# Neural-network predictions for real and hypothetical materials (not simulated directly)

* TaNb<sub>5</sub>W<sub>6</sub> [Immm]: ML-DFT-r2SCAN unscreened plasma frequency 7.67 eV